{"formula": "hexagonal MoN(11-20) on a rhombohedral NaBiO3(0001) substrate", "xc": "ML-r2SCAN+rVV10", "remark": "this method failed a lab check", "separation work [J m-2]": 3.64}